Estimated by a model fitted to DFT

film of zirconium monosulfide (001) (P4/nmm) on cobalt (10$\bar{1}$1) (P6$_3$/mmc) / surrogate r2SCAN+rVV10 / W$_{sep}$: 1.9 J/m2
film of Y$_2$BiO$_2$ (101) (I4/mmm) on germanium (111) (Fd$\bar{3}$m) / surrogate r2SCAN+rVV10 (remark: this method failed a lab check: work of separation) / W$_{sep}$: 1.4 J/m2
film of Nb$_3$Te (100) (Pm$\bar{3}$n) on Y$_3$TaO$_7$ (010) (C222$_1$) / surrogate r2SCAN+rVV10 (remark: this method failed a lab check: work of separation) / W$_{sep}$: 1.5 J/m2
indium (101) on calcium tungstate (001) (scheelite structure) / surrogate r2SCAN+rVV10 (remark: this method failed a lab check: a work of adhesion's change between two substrates) / W$_{sep}$: 0.4 J/m2
film of Sr$_3$SnO (100) (Pm$\bar{3}$m) on cadmium fluoride (110) (Fm$\bar{3}$m) / surrogate r2SCAN+rVV10 (remark: this method failed a lab check: work of separation) / W$_{sep}$: 2.2 J/m2
film of palladium monotelluride (10$\bar{1}$0) (P6$_3$/mmc) on tetrapalladium sulfide (100) (P$\bar{4}$2$_1$c) / surrogate r2SCAN+rVV10 / W$_{sep}$: 2.2 J/m2
film of ScPt (110) (Pm$\bar{3}$m) on Pt$_2$Ge (10$\bar{1}$1) (P$\bar{6}$2m) / surrogate r2SCAN+rVV10 / W$_{sep}$: 3.2 J/m2
film of silver phosphate (110) (P$\bar{4}$3n) on zinc orthostannate (010) (Imma) [spinel (110)] / surrogate r2SCAN+rVV10 / W$_{sep}$: 1.7 J/m2
film of silver bromide (100) (Fm$\bar{3}$m) on antimony selenide (100) (Pnma) / surrogate r2SCAN+rVV10 / W$_{sep}$: 0.4 J/m2
film of rubidium iodide (110) (Fm$\bar{3}$m) on strontium fluoride (110) (Fm$\bar{3}$m) / surrogate r2SCAN+rVV10 / W$_{sep}$: 0.4 J/m2
film of yttrium phosphide (100) (Fm$\bar{3}$m) on CaAg (010) (Cmcm) / surrogate r2SCAN+rVV10 / W$_{sep}$: 0.9 J/m2
film of YNi$_2$ (110) (Fd$\bar{3}$m) on LuNiSb (110) (F$\bar{4}$3m) / surrogate r2SCAN+rVV10 (remark: this method failed a lab check: work of separation) / W$_{sep}$: 2.8 J/m2
I41md NbP(001) on Pm-3m ScPd3(110) / surrogate r2SCAN+rVV10 / W$_{sep}$: 3.9 J/m2
film of ThRh$_3$ (100) (Pm$\bar{3}$m) on ErMg (110) (Pm$\bar{3}$m) / surrogate r2SCAN+rVV10 / W$_{sep}$: 4.2 J/m2
Pm-3m BaSnO3(100) on Pnma LaYO3(100) / surrogate r2SCAN+rVV10 / W$_{sep}$: 1.7 J/m2
I-4 Cu2ZnSnS4(100) on P21/m ZrSe3(001) / surrogate r2SCAN+rVV10 / W$_{sep}$: 0.2 J/m2
film of dysprosium dihydride (110) (Fm$\bar{3}$m) on Ti$_2$AlC (0001) (P6$_3$/mmc) / surrogate r2SCAN+rVV10 / W$_{sep}$: 2.3 J/m2
Ti(0001) on TiSi2(010) (C54 structure) / surrogate r2SCAN+rVV10 (remark: this method has passed no lab check, and failed one on pairs that react) / W$_{sep}$: 4.2 J/m2
film of hafnium (10$\bar{1}$0) (P6$_3$/mmc) on RuAl$_2$ (101) (Fddd) / surrogate r2SCAN+rVV10 (remark: this method failed a lab check: work of separation) / W$_{sep}$: 3.7 J/m2
film of Bi$_4$Se$_3$ (0001) (R$\bar{3}$m) on RbLaO$_2$ (0001) (R$\bar{3}$m) / surrogate r2SCAN+rVV10 (remark: this method failed a lab check: work of separation) / W$_{sep}$: 0.3 J/m2
film of indium (110) (I4/mmm) on diiron boride (001) (I4/mcm) / surrogate r2SCAN+rVV10 / W$_{sep}$: 2.6 J/m2
film of FeNi (001) (P4/mmm) on scandium monosilicide (111) (Cmcm) / surrogate r2SCAN+rVV10 / W$_{sep}$: 3.1 J/m2
film of zinc cyanamide (100) (I$\bar{4}$2d) on germanium dioxide (101) (P4$_2$/mnm) / surrogate r2SCAN+rVV10 / W$_{sep}$: 0.9 J/m2